None of the values below was calculated or measured; each is a machine-learned estimate of what the named method would yield. Some random noise has been added.

For the C-on-Sr substitution adjacent to the V_Ti defect in SrTiO3 (I4/mcm), ML-HSE06 gives the pairing energy (isolated neutral defects minus neutral pair, positive if bound) as 7.04 eV.
Using ML-HSE06, we find that the defect-pair binding energy (all species neutral, positive for attraction) for fluorite CeO2 containing an interstitial Ag atom and one Be atom in place of a host Ce atom as nearest neighbours is 4.1 eV.
Estimated defect-pair binding energy (all species neutral, positive for attraction) for an empty La lattice site in the first coordination shell of Pt at a site normally held by Al in rhombohedral LaAlO3 (ML-HSE06): about 0.49 eV.
Entry for one C atom in an interstitial position in the first coordination shell of Mg occupying one Si site in SiC (F-43m) (remark: all defects neutral): ML-HSE06 pair binding energy = about 1.7 eV.
According to ML-HSE06, the binding energy for the nearest-neighbour pair of an extra Mo atom between lattice sites and Bi on the P sublattice in InP (F-43m) (remark: all defects neutral) equals about 0.5 eV.
Entry for W occupying one Hf site with the C_Hf substitutional defect as its nearest neighbour in monoclinic HfO2 (remark: all defects neutral): ML-HSE06 defect-defect binding energy = 1.3 eV.
ML-HSE06 puts the binding energy (drop in energy from two distant neutral defects to one neutral pair) for monoclinic ZrO2 containing an interstitial Mn atom and the Zn_i defect as nearest neighbours at about 0.2 eV.
The short answer is that the ML-HSE06 binding energy (neutral pair relative to its separate neutral parts, positive if bound) for the nearest-neighbour configuration of interstitial Fe and one Mo atom in an interstitial position in bulk 2H-WS2 is 1.5 eV.
For the O_i defect next to one Na atom in an interstitial position in Si2N2O (Cmc21), the pair stabilization energy (energy saved by combining two neutral defects into a neutral complex) at the ML-HSE06 level of theory is 4.0 eV.
The short answer is that the ML-HSE06 complex binding energy (sum of the two neutral formation energies minus that of the neutral pair) for LaAlO3 (R-3c) containing an extra vanadium atom between lattice sites and the Fe_i defect as nearest neighbours is 1.33 eV.
The short answer is that the ML-HSE06 neutral-pair binding energy for a defect pair in monolayer MoS2 with the Fe adatom next to W at a site normally held by Mo is 1.04 eV.
For one F atom in place of a host S atom next to Ta on the Zn sublattice in ZnS (F-43m), we find the ML-HSE06 binding energy (drop in energy from two distant neutral defects to one neutral pair) to be 0.5 eV.
Note on the product of interstitial Fe falling into a single S vacancy in bulk 2H-WS2: binding energy (neutral pair relative to its separate neutral parts, positive if bound) with ML-HSE06 is about 1.2 eV.
For the Br_S substitutional defect as a nearest neighbour of an extra Ti atom on the monolayer in monolayer WS2 (remark: all defects neutral), we find the ML-HSE06 binding energy to be about 3.2 eV.
Within ML-HSE06, the pair dissociation energy (energy needed to split the neutral pair into isolated neutral defects) for the nearest-neighbour configuration of the La vacancy and the Zr-on-La substitution in La2O3 comes to about 3.5 eV.
